Calculated results with some random noise added

Zn in place of one Si atom in diamond cubic Si was studied in approximate HSE06, where its thermodynamic -1/-2 level above the valence band equals 0.69 eV.
Within approximate HSE06, Sc on Al's site next to a vacancy of Al in wurtzite AlN (P63mc) (remark: Sc_Al–v_Al can rearrange into a lower defect) is found to have a -1/-2 ionization level above the VBM of 2.25 eV.
Within approximate HSE06, Al on the Y sublattice and Zr occupying one Y site side by side in bixbyite Y2O3 is found to have a binding energy (positive if they attract) (Al_Y(0) + Zr_Y(0) → Al_Y–Zr_Y(0)) of -0.01 eV.
The O monovacancy next to the Sr-on-Hf substitution in monoclinic HfO2 was studied in approximate HSE06, where its binding energy for Sr_Hf(-2) + v_O(+2) → Sr_Hf–v_O(0) equals 2 eV.
N on the C site next to a Si_C substitution in 4H-SiC was studied in approximate HSE06, where its ε(+1/-1) measured down from the conduction band edge equals -0.01 eV.
Within approximate HSE06, the 1NN complex of one Ca atom in place of a host Al atom with N occupying one O site in corundum (Al2O3) is found to have a fixed-charge binding energy (q = -2) of -1.74 eV.
Chlorine at an oxygen site paired with chlorine at an oxygen site in β-Ga2O3 was studied in approximate HSE06, where its binding energy, neutral complex from neutral partners equals -0.57 eV.
Within approximate HSE06, one F atom in an interstitial position next to C occupying one O site in α-quartz SiO2 (remark: C_O–F_i can rearrange into a lower defect) is found to have a (0/-1) level measured from the valence band maximum of 5.5 eV.